Neural-network predictions for materials that may not exist

| Formula | Space group | System | Functional | Result |
|---|---|---|---|---|
| Er₄Rh₇Ge₆ | Im3̄m | Ge and Rh on each other's sites, charge: 0 | ML-r²SCAN | formation energy of a close antisite pair 2.21 eV |
| AgAlRh4S8 | P-1 | - | ML-r²SCAN and HSE06 | electronic contribution to the dielectric constant 11.5 |